Calculated results with some random noise added

Q: What does approximate HSE06 give for the Ga monovacancy and one Si atom in place of a host Ga atom side by side in crystalline InGaZnO4, with Ga and Zn ordered in rows (remark: the host may rearrange around Si_Ga–v_Ga(+1); Si_Ga–v_Ga can rearrange into a lower defect)?
A: The charge transition level (+1/-2) below the conduction band minimum is 1.69 eV.

Task: estimate the approximate HSE06 result for the B_Al substitutional defect with one Mg atom in place of a host Al atom as its nearest neighbour in wurtzite AlN.
Answer: binding energy in the neutral charge state 0.8 eV

Task: estimate the approximate HSE06 result for S migration by the interstitial mechanism in Al2O3 (R-3c) (corundum, charge -2).
Answer: activation energy for migration (in all three dimensions) 2.53 eV

Task: estimate the approximate HSE06 result for Zn replacing a Si atom beside B in place of one Si atom in c-Si.
Answer: defect-pair binding energy for B_Si(-1) + Zn_Si(0) → B_Si–Zn_Si(-1) -0.18 eV

Q: What does approximate r2SCAN give for Ag_Ni + V_Ni complex in fluorite-type NiSi2 (remark: In r2SCAN the search met a form with two or more host atoms on other elements' sites, 3.2 eV under the path's top)?
A: The migration barrier (in all three dimensions) is 4.03 eV.

Q: What does approximate HSE06 give for a C_S substitution next to Re replacing a Mo atom in 2H-MoS2 (remark: the donor level of Re_Mo is probably too deep)?
A: The pair binding energy (C_S(-1) + Re_Mo(+1) → C_S–Re_Mo(0)) is 1.13 eV.

Task: estimate the approximate HSE06 result for a complex of aluminum substituting for hafnium and a lithium interstitial in monoclinic HfO2.
Answer: charge-conserving binding energy for Al_Hf(0) + Li_i(+1) → Al_Hf–Li_i(+1) 0.53 eV

Task: estimate the approximate HSE06 result for Zn at a site normally held by Ga paired with a single Mg atom replacing Ga at nearest-neighbour distance in β-Ga2O3 (C2/m).
Answer: binding energy of the -2 complex -0.9 eV

Task: estimate the approximate r2SCAN result for O-site N with an adjacent O vacancy with charge -1 in La2O3 (hexagonal) (remark: At the highest saddle the closed shell isn't the lowest electronic state).
Answer: migration barrier (within the (0 0 1) plane) 1.82 eV

Q: What does approximate HSE06 give for Al substituting for Ti and F occupying one O site side by side in anatase TiO2?
A: The binding energy (attraction positive) for Al_Ti(-1) + F_O(+1) → Al_Ti–F_O(0) is 0.25 eV.

Task: estimate the approximate HSE06 result for a complex of an O atom occupying a N site and the N vacancy in BN (F-43m) (remark: O_N–v_N can rearrange into a lower defect; v_N can rearrange into a lower defect).
Answer: binding energy (Fermi level at mid-gap) -0.26 eV

Task: estimate the approximate HSE06 result for the first-neighbour pair formed by Na occupying one Mg site and the Al-on-Mg substitution in MgO (Fm-3m).
Answer: reaction energy gain for Al_Mg(+1) + Na_Mg(-1) → Al_Mg–Na_Mg(0) 0.27 eV

Task: estimate the approximate HSE06 result for an empty Hf lattice site immediately neighbouring H at an interstitial site in hafnon, HfSiO4 (remark: v_Hf(-4) may not be converged).
Answer: association energy for v_Hf(-4) + H_i(+1) → v_Hf–H_i(-3) 3.08 eV

Q: What does approximate r2SCAN give for the +1 state of interstitial Na in SiC (F-43m) (3C)?
A: The migration enthalpy (in all three dimensions) is 2.14 eV.

Task: estimate the approximate HSE06 result for the Hf_Al-Si_Al pair in rhombohedral LaAlO3 (R-3c).
Answer: equilibrium binding energy at mid-gap 0.35 eV

Task: estimate the approximate r2SCAN result for Al substituting B and migrating via a B vacancy carrying total charge -3 in BAs (F-43m) (zinc-blende) (remark: The r2SCAN search in 216 sites also met a path whose top is at only about 3.4 eV).
Answer: migration energy (in all three dimensions) 3.83 eV

Q: What does approximate HSE06 give for a vacancy on the yttrium site beside nitrogen substituting for oxygen in cubic Y2O3 (Ia-3)?
A: The pair binding energy (N_O(+2) + v_Y(-1) → N_O–v_Y(+1)) is 4.91 eV.

Q: What does approximate HSE06 give for a vacancy of O next to a vacancy of Zr in Hf0.5Zr0.5O2 in hafnia's polar orthorhombic form, with Hf and Zr in alternate (001) planes (remark: v_Zr can rearrange into a lower defect)?
A: The binding energy (attraction positive) for v_O(0) + v_Zr(-4) → v_O–v_Zr(-4) is 0.34 eV.

Task: estimate the approximate HSE06 result for interstitial vanadium diffusion in rutile SnO₂ (P4₂/mnm) (charge state +4, unpaired electrons: 1).
Answer: migration barrier (along [0 0 1]) 0.74 eV

Task: estimate the approximate HSE06 result for the 1NN complex of the N-on-O substitution with the N-on-O substitution in monoclinic ZrO2.
Answer: Fermi-level-dependent binding energy at the conduction band's bottom 0.2 eV

Task: estimate the approximate HSE06 result for O occupying one Se site next to an extra H atom between lattice sites in 2H-WSe2 (P63/mmc).
Answer: charge transition level (+1/0) below the conduction band minimum 0.51 eV

Task: estimate the approximate HSE06 result for substitutional C on the Si sublattice next to a F interstitial in alpha-quartz SiO2 (P3221) (remark: C_Si–F_i(0) can rearrange into a lower defect; C_Si–F_i can rearrange into a lower defect; F_i can rearrange into a lower defect).
Answer: binding energy, neutral complex from neutral partners 1.19 eV

Q: What does approximate HSE06 give for Ca on Ga's site next to Sc on Ga's site in wurtzite GaN?
A: The binding energy at E_F = mid-gap is 0.14 eV.

Q: What does approximate HSE06 give for Mg on Si's site next to interstitial O in β-Si3N4 (P63/m) (remark: the host may rearrange around Mg_Si–O_i(-4); Mg_Si–O_i(-4) may not be converged; Mg_Si–O_i can rearrange into a lower defect; the host may rearrange around O_i(-2))?
A: The binding energy (positive if they attract) (Fermi level at the conduction band's bottom) is -1.41 eV.

Task: estimate the approximate HSE06 result for the first-neighbour pair formed by In substituting for Ga and one Sn atom in place of a host Ga atom in cubic GaAs.
Answer: binding energy (Fermi level at the conduction band's bottom) -0.09 eV

Task: estimate the approximate HSE06 result for interstitially diffusing B in charge state +3 in ZnSe (zinc-blende).
Answer: migration enthalpy (in all three dimensions) 1.54 eV

Task: estimate the approximate HSE06 result for H at an interstitial site with F at a site normally held by O as its nearest neighbour in bixbyite In2O3.
Answer: fixed-charge binding energy for F_O(+1) + H_i(+1) → F_O–H_i(+2) -0.33 eV

Q: What does approximate r2SCAN give for B_Ga bound to a nearest-neighbour Ga vacancy with charge -3 in GaSb (F-43m) (zinc-blende)?
A: The energy barrier for diffusion (excluding formation) (in all three dimensions) is 2.27 eV.

Q: What does approximate r2SCAN give for Na(i)(+1) in ZrSiO4 (I41/amd) (zircon-type)?
A: The diffusion barrier (along [0 0 1]) is 0.14 eV.